Machine-learning estimates, not calculations

Formula; Space group; System; Functional; Remark; Transition level above valence band (-1/-2) [eV]
o-hafnium oxide; Pca21, No. 29; H–Ag complex (H(i)–Ag(Hf)); ML-predicted DFT-HSE06; shallow levels aren't counted; 1.63